A fitted model's guesses for materials that may not exist (not simulated directly)

| Crystal | Symmetry | System | Theory | Remark | Result |
|---|---|---|---|---|---|
| Y(0001)/1L-α-In₂Se₃ (tetrahedral In down) contact | - | - | ML-r²SCAN+rVV10 | - | rigid work of separation 5.78 J m-2 |
| Rb2Ta2CrCoO8 | P21/c | Rb migration by the vacancy mechanism, charge: 1, path: the easiest | ML-r²SCAN+U on a learned potential's paths | - | activation energy for migration 1.01 eV |
| rhombohedral Sb₂TeSe₂ | R3m | - | ML-optB86b-vdW | - | estimated electronic band gap 0.25 eV |
| monoclinic Ba₂GeO₄ | P2₁/c | (101̄) slab | ML-r2SCAN | - | E_vac − E_VBM 5.13 eV |
| orthorhombic Na₁₄Mg₂O₉ | Pnna | - | ML-r2SCAN | - | static dielectric constant ε0 7.8 |
| tetragonal Sc₃BiN₂₀O₅₆ | I4̄ | (100) slab | ML-r²SCAN+rVV10 | - | E_vac − E_VBM 8.10 eV |
| (Pa,Ce)Ox-inserted amorphous SiO₂/HfO₂ (inserted cations: 75% Pa, 25% Ce) | - | - | ML-r2SCAN | a learned potential made the glass; this method failed a lab check; the HfO2 is largely crystalline | threshold-voltage change (ΔVTH) -0.371 V |
| monoclinic Ca₁₂As₈Se₉S₉ | P2/c | - | ML-r2SCAN | - | orientation-averaged linear expansion coefficient α(300 K) 13.5 ×10⁻⁶ K⁻¹ |
| Mo4InB4 | Pmmn | (121) surface | ML-r2SCAN | - | surface formation energy 1.97 J m-2 |
| Be(0001) on LiF(110) (rock salt structure) | - | - | ML-r²SCAN+rVV10 with HSE06 band edges | - | φBn 6.07 eV |
| Pt(001) on NbB(010) (CrB structure) | - | - | ML-r²SCAN+rVV10 | this method failed a lab check | ideal work of separation 5.48 J m-2 |
| tetragonal LiMgAs | P4/nmm | carbon substituting for arsenic (C_As), in the growth that favours it most | ML-r²SCAN with HSE06 band edges | further charges may be stable | defect formation enthalpy with the Fermi energy at midgap 1.89 eV |
| Mg2BiVO6 | Cmc21 | Sn on Bi's site | ML-r²SCAN with HSE06 band edges | further charges may be stable | E(1+/0) - E_VBM 2.18 eV |
| SrSc2Se4 | Pnma | - | ML-r²SCAN+rVV10 | - | estimated electronic band gap 1.30 eV |
| monoclinic Mn(OH)F | P2₁/c | - | ML-r²SCAN+rVV10 and HSE06 | - | static dielectric constant ε0 7.2 |
| non-crystalline gallium-silicon-tellurium (13 at.% Ga, 38 at.% Si and 49 at.% Te) | - | - | ML-r²SCAN with HSE06's shift | a learned potential made the glass; this method failed a lab check | estimated optical gap E_opt from Tauc extrapolation 1.08 eV |